ML estimates for materials that may not exist (not calculations):

Ca₃NiGa₂ [Pnma] | ML-DFT-r2SCAN | heat of formation -0.38 eV per atom
TiCu2Au [Pmmn] | ML-DFT-r2SCAN | estimated band gap 0.00 eV
Sr₅Zn₂Sc [I4/mcm] | ML-DFT-r2SCAN | heat of formation -0.04 eV per atom
SeSb [Pnma], v_{Sb}[0], Sb-rich conditions | ML-DFT-r2SCAN | formation energy E_f 1.08 eV
strontium manganite (SrMnO₃) [P6₃/mmc], (10-10) slab, from the bulk band edges | ML-DFT-HSE06 | ionization potential 5.57 eV
SrMg₅As₄ [P-3m1], Fr_{Mg} | ML-r2SCAN with HSE06 band edges (remark: further charges may be stable) | (-1/0) defect level above the top of the valence band 0.25 eV
Ni2Al6O11 [P-3] | ML-r2SCAN+U | shear modulus G 135 GPa
In₄GeS₄(100) [Pa-3], from the bulk band edges | ML-DFT-HSE06 | ionization potential 6.32 eV
amorphous Mg-Si-Y-O (cation ratio Mg:Si:Y = 65:30:5) | ML-DFT-r2SCAN (remark: a learned potential made the glass) | energy of formation -2.97 eV per atom
Sc4RuPt3 [Pmmm], neutral Pt vacancy, Pt-rich | ML-DFT-r2SCAN | formation energy E_f 2.15 eV
LiAu₃(111) [Pm-3m] | ML-DFT-r2SCAN | surface formation energy 0.82 J m⁻²
Ba4GeTe2 [Cc] | ML-r2SCAN+rVV10 | estimated band gap 0.87 eV
V₅O₆(BO₃) [Fmm2], (110) slab, from the bulk band edges | ML-r2SCAN+U | ionization potential 4.95 eV
RbK₂PuO₅ [Immm] | ML-r2SCAN+U (remark: without LO-TO splitting) | highest-frequency Γ mode without LO–TO splitting 749 cm-1
zinc (Zn) [Fm-3m], isolated Au solute atom | ML-DFT-r2SCAN | solution energy referenced to the solute's elemental chemical potential -0.14 eV
TlFe₂MoF₁₂ [R-3] | ML-r2SCAN+U | conduction-band effective mass 9.9 m_0
Bi(0001) on LaAlO₃(10−14) | ML-r2SCAN+rVV10 with HSE06 band edges | n-type Schottky barrier height 1.85 eV
Ir₃Si₄(100)/ZnAl₂Se₄(100) | ML-r2SCAN+rVV10 (remark: this method failed a lab check) | ideal work of separation 1.00 J m⁻²
Si0.5Ge0.5/In0.25Al0.75As0.3125P0.6875 on In0.875Al0.125As(001) | ML-HSE06 + spin-orbit coupling (remark: this method failed a lab check) | CBM of In₀.₂₅Al₀.₇₅As₀.₃₁₂₅P₀.₆₈₇₅ relative to Si₀.₅Ge₀.₅ 0.52 eV
Pbam Ca2SnO4(010) on P63/mmc YCuO2(11-22) | ML-r2SCAN+rVV10 with HSE06 band edges | VBM of Ca₂SnO₄ relative to YCuO₂ -1.75 eV
Sr4CaI10 [I4/m] | ML-r2SCAN+rVV10 | hole effective mass mp* 1.42 m_0
YSc₂Pt₉ [P4/mmm] | ML-DFT-r2SCAN | estimated band gap 0.00 eV
In0.5Al0.25Ga0.25Sb/In0.8125Ga0.1875P on GaAs0.3125Sb0.6875(110) | ML-HSE06 + spin-orbit coupling (remark: this method failed a lab check) | VBM of In₀.₅Al₀.₂₅Ga₀.₂₅Sb relative to In₀.₈₁₂₅Ga₀.₁₈₇₅P 1.20 eV
BaIn4AlSi2 [P4/mmm] | ML-DFT-r2SCAN | heat of formation -0.14 eV per atom